the Cu host with Ti solute at T = 500 K was studied in ML-r2SCAN, where its free energy of segregation to grain boundaries equals -0.45 eV.

Within ML-r2SCAN, the Cu host with H solute at T = 700 K is found to have a free energy of segregation to grain boundaries of -0.20 eV.

Within ML-r2SCAN, Mn in Cu at 750 K is found to have a free energy of segregation to grain boundaries of -0.23 eV.

Within ML-r2SCAN, the Ag host with Sb solute at T = 450 K is found to have a free energy of segregation to grain boundaries of -0.19 eV.

the Al host with As solute at T = 450 K was studied in ML-r2SCAN, where its free energy of segregation to grain boundaries equals -0.50 eV.

Within ML-r2SCAN, Ca in Pd at 650 K is found to have a free energy of segregation to grain boundaries of -0.55 eV.

Within ML-r2SCAN, F in an hcp Co matrix (T = 900 K) is found to have a free energy of segregation to grain boundaries of -1.09 eV.

Within ML-r2SCAN, the Ru host with C solute at T = 800 K is found to have a free energy of segregation to grain boundaries of -1.04 eV.

Within ML-r2SCAN, I in Ru at 850 K is found to have a free energy of segregation to grain boundaries of -1.41 eV.

Within ML-r2SCAN, Mo in an hcp Co matrix (T = 800 K) is found to have a free energy of segregation to grain boundaries of -0.25 eV.

the Pt host with Bi solute at T = 700 K was studied in ML-r2SCAN, where its free energy of segregation to grain boundaries equals -0.69 eV.

Within ML-r2SCAN, Mn in Ni at 800 K is found to have a free energy of segregation to grain boundaries of -0.21 eV.

Within ML-r2SCAN, the Cu host with H solute at T = 750 K is found to have a free energy of segregation to grain boundaries of -0.20 eV.

Within ML-r2SCAN, the Al host with Tc solute at T = 400 K is found to have a free energy of segregation to grain boundaries of -0.29 eV.

Within ML-r2SCAN, the Ru host with In solute at T = 550 K is found to have a free energy of segregation to grain boundaries of -0.74 eV.

Within ML-r2SCAN, the Co host with C solute at T = 850 K is found to have a free energy of segregation to grain boundaries of -0.65 eV.